Estimates, from a fitted model

# ML-estimated static dielectric constant; ML-estimated formation enthalpy [eV per atom]; ML-estimated band gap [electron-volts]; ML-estimated thermal conductivity [W/(cm K)]; ML-estimated θ_D [K]
Mn$_{0.4}$Mg$_{0.6}$MoO$_{3}$ | 14.3 -2.30 1.24 0.0486 504
Sr(AsO$_{3}$)$_{2}$ [Pa$\bar{3}$] | 9.3 -2.04 4.97 0.069 492
Rb$_{4}$Zn$_{2}$Fe$_{3}$Ge$_{3}$H$_{26}$ | 7.0 -0.11 3.06 0.0098 280
Rb$_{6}$Ca$_{2}$Zn$_{3}$Br$_{16}$ | 7.3 -1.88 5.14 0.00434 149
Sr3MoWO8 | 20.1 -2.82 1.36 0.0172 399
Mn$_{2}$Re$_{3}$O$_{8}$ | 15.0 -1.75 1.30 0.051 396
Sr$_{2}$Ge$_{3}$Sb$_{2}$S$_{2}$ | 21.4 -0.83 0.86 0.0106 229
Na4La3TeI3O8 | 11.2 -2.41 3.51 0.0101 244
Ba$_{2}$Ta$_{4}$SiAg$_{4}$O$_{16}$ | 64 -2.55 3.39 0.0111 337
Rb$_{2}$HfMo$_{3}$O$_{12}$ | 10.4 -2.38 3.48 0.0190 249
Sr$_{3}$DyNb$_{3}$O$_{12}$ | 34.6 -3.29 4.19 0.0105 436
BaAl$_{4}$O$_{7}$ [C2/c] | 9.6 -3.47 6.17 0.0400 511
Y$_{3}$Si$_{2}$Br$_{5}$O$_{6}$ [C2/m] | 8.1 -2.96 5.65 0.0244 254
KSc$_{2}$NbO$_{6}$ | 21.4 -3.32 4.24 0.0346 537
Pr$_{6}$EuIr$_{6}$N$_{2}$O$_{25}$ | 16.1 -2.18 0.78 0.0220 333
Re$_{3}$Ga$_{2}$S$_{8}$ [C2/m] | 12.9 -0.66 0.98 0.0347 252
Os4P2O13 | 15.8 -1.50 0.98 0.097 400
Te0.85Se0.15 | 35.8 -0.04 0.52 0.0129 151
Ba2Mg0.9Zn0.1WO6 | 18.7 -3.00 3.64 0.0357 411
Cs0.06Rb0.94F | 6.4 -2.87 10.02 0.0143 221
Sr4Ga6S13 | 9.7 -1.50 3.70 0.0186 286
ScTlSb$_{2}$Mo$_{2}$O$_{13}$ | 16.2 -2.03 2.95 0.0195 340
Ba$_{2}$HoNbCe$_{0.0153}$Co$_{0.0027}$O$_{6.036}$ | 38.5 -3.43 3.53 0.0293 440
K2MgSnO4 | 8.8 -2.20 4.06 0.0357 411